Properties predicted by machine learning for materials that may not exist.

Calculations on amorphous Ti-Ge-Sb-Se (36 at.% Ge, 6 at.% Sb and 3 at.% Se, balance Ti) with ML-r²SCAN+rVV10 (remark: a learned potential made the glass) yield a mass density (ρ) of 5.57 g cm⁻³.
With ML-r2SCAN, we obtain for YPd2CuSi2 (Pm-3m) a predicted bandgap energy of 0.00 eV.
Calculations on the (011) orthorhombic BaAu2GeS4 surface (C222_1, no. 20) (from the bulk band edges) with ML-HSE06 yield an ionization potential (IP) of 5.70 eV.
With ML-r2SCAN, we obtain for amorphous indium tin zinc niobium oxide (Sn/(In+Sn+Zn+Nb) = 0.37, Zn/(In+Sn+Zn+Nb) = 0.16, Nb/(In+Sn+Zn+Nb) = 0.03) (remark: a learned potential made the glass) a static dielectric constant of 15.8.
Calculations on a neutral missing Ca atom in cubic CaIr5 (F-43m, no. 216) (Ca-rich) with ML-r2SCAN yield a ΔE_f of 3.89 eV.
Calculations on orthorhombic CuSiMnS4 (Imma, no. 74) with ML-r2SCAN yield a modulus of elasticity in shear of 42.1 GPa.
Calculations on orthorhombic MgV2O6 (Pmc2_1, no. 26) with ML-G0W0 with spin-orbit coupling yield a predicted bandgap energy of 3.66 eV.
With ML-r²SCAN+rVV10, we obtain for a Cu(001)/Si2N2O(010) stack (remark: this method failed a lab check) an ideal work of separation (W_sep) of 1.86 J/m2.
Calculations on amorphous SiBZrON (36.9 at.% Si, 2 at.% B, 2 at.% Zr, 15.4 at.% O and 43.7 at.% N) with ML-r²SCAN with HSE06's shift (remark: a learned potential made the glass; this method failed a lab check) yield a predicted optical gap E_opt from Tauc extrapolation of 3.81 eV.
Calculations on the (130) orthorhombic CaRuSn2 surface (Cmcm, no. 63) with ML-r2SCAN yield an electron work function of 3.83 eV.
Calculations on MgScGe4 (F-43m) with ML-r2SCAN yield a modulus of elasticity in shear of 19.1 GPa.
Calculations on amorphous Nb0.7Ta0.3O2.5 on 4H-SiC with ML-r²SCAN with hybrid band edges (remark: a learned potential made the glass; this method failed a lab check) yield a conduction-band offset ΔE_c (Nb0.7Ta0.3O2.5 relative to 4H-SiC) of -0.09 eV.